Properties predicted by machine learning for materials that may not exist:

We ran ML-r²SCAN+rVV10 on amorphous B19N31H15Si35 at 2.616 g/cm³ (remark: a learned potential made the glass) and found that its energy of formation from the elements is -0.44 eV per atom.